ML estimates for materials that may not exist (not simulated directly)

ML-r²SCAN+rVV10 run on O4PS3 (#65) finished: shear modulus = 10 GPa
ML-r2SCAN run on InNbO2F (#123) finished: shear modulus = 58 GPa
ML-r²SCAN+rVV10 run on Na3In5 (#119) finished: shear modulus = 16 GPa
ML-r2SCAN run on LaAlCo3Rh3 (Pc) finished: shear modulus = 48 GPa